Output of a DFT surrogate (not calculations).

When S on Sb's site in BaSbO2Cl (space group Cmcm) is calculated with ML-r²SCAN with HSE06 band edges (remark: further charges may be stable), the trap level Et − Ev (0/-1) is 1.97 eV.
We ran ML-r²SCAN with HSE06 band edges on the point defect As_{S} in Ag3Cu3P2S8 (space group P1) (remark: further charges may be stable) and found that its trap level Et − Ev (0/-1) is 0.92 eV.
When the point defect V_{P} in BeMgGe2P4 (space group I-4) is calculated with ML-HSE06 (remark: further charges may be stable), the trap level Et − Ev (0/-1) is 0.95 eV.
We ran ML-HSE06 on the point defect V_{O} in KO4AsS4 (space group P2_1) (remark: further charges may be stable) and found that its trap level Et − Ev (0/-1) is 3.06 eV.
We ran ML-DD-RSH-CAM on the point defect Ru_{Sn} in SnSeS (space group P3m1) (remark: further charges may be stable) and found that its trap level Et − Ev (0/-1) is 1.52 eV.
When the point defect N_{i} in AlGa2Ge4N7 (space group P6_3mc) is calculated with ML-r²SCAN with HSE06 band edges (remark: further charges may be stable), the trap level Et − Ev (0/-1) is 1.09 eV.
When the point defect N_{S} in copper cadmium germanium sulfide (space group Pmn2_1) is calculated with ML-DD-RSH-CAM (remark: further charges may be stable), the trap level Et − Ev (0/-1) is 1.41 eV.
We ran ML-r²SCAN with HSE06 band edges on the point defect F_{O} in spinel zinc cobaltite (remark: further charges may be stable) and found that its trap level Et − Ev (0/-1) is 3.52 eV.
When Fe on Se's site in Fe6SeO12 (space group R-3) is calculated with ML-HSE06 (remark: further charges may be stable), the trap level Et − Ev (0/-1) is 0.52 eV.
When the point defect H_{i} in NbSeCl3 (space group P2/c) is calculated with ML-r²SCAN+rVV10 with HSE06 band edges (remark: further charges may be stable), the trap level Et − Ev (0/-1) is 1.23 eV.
When the point defect V_{S} in SrZn3S4 (space group P-43m) is calculated with ML-DD-RSH-CAM (remark: further charges may be stable), the trap level Et − Ev (0/-1) is 3.45 eV.
When the point defect V_{Se} in Mg2Zn3SeTe4 (space group I-4m2) is calculated with ML-r²SCAN with HSE06 band edges (remark: further charges may be stable), the trap level Et − Ev (0/-1) is 2.17 eV.